Machine-learning estimates, not calculations

* low quartz (SiO2), Be on Si's site next to Ga on Si's site: ML-HSE06 (remark: shallow levels aren't counted) position of the -1/-2 level above the VBM 3.21 eV
* C [Fd-3m], single Sn atom replacing C and interstitial Cl on neighbouring sites: estimated HSE06 (remark: shallow levels aren't counted) position of the +1/0 level above the VBM 2.88 eV
* theta-Al2O3, Ga on the Al site beside a C_O substitution: surrogate HSE06 (remark: shallow levels aren't counted) ε(+2/0) − E_V 2.25 eV
* beta-Ga2O3 [C2/m], V_O defect as a nearest neighbour of the C interstitial: ML-HSE06 (remark: shallow levels aren't counted) transition level above valence band (+1/0) 3.2 eV